Estimated by a model fitted to DFT

P213 CoSi(100) on Fm-3m Ni(111) was studied in ML-r²SCAN+rVV10, where its ideal work of separation equals 3.85 J m⁻².